# A fitted model's guesses for known or invented materials

Calculations on Fm-3m ZrN(100) on I41/a BaMoO4(001) with ML-r2SCAN+rVV10 with HSE06 band edges (remark: this method failed a lab check) yield an n-type barrier height of 0.52 eV.

Calculations on Cr4Y4Ba7CsO24 in P-43m with ML-r2SCAN meta-GGA yield a bulk modulus B of 135 GPa.